# Neural-network predictions for real and hypothetical materials (not first-principles results)

compound & space group & functional & adsorption energy ΔE_S calculated with HSE06+D4 [eV] \\
\hline
Cd1 P2(010) slab & Pna2$_{1}$ & an ML model of the study of adsorption in HSE06+D4 (starting from r2SCAN+rVV10's structures) & -0.34 \\